Machine-learning estimates.

Calculations on MgBi30Pd8Au7 (space group Cmmm) with ML-DFT (r2SCAN) yield a universal elastic anisotropy index of 0.65.

Calculations on MgPtSr (space group P2₁/c, No. 14) with ML-DFT (r2SCAN) yield a N(EF) of 0.356 per eV per atom.

Calculations on GaGdO₇SbSc (space group Imma, No. 74) with ML-r2SCAN shifted to the HSE06 gap yield a double refraction for 589 nm light of 0.031.

With ML-DFT (r2SCAN), we obtain for Ca₃F₃N (space group Pm-3m, No. 221) (temp. 300 K) a constant-volume volumetric heat capacity ρc_v of 2.30 MJ/(m³ K).